1. Cr10Ge9La2Ni (space group I4mm): ML-r2SCAN visible transmittance T_vis at a film thickness of 10 nm 23.8 %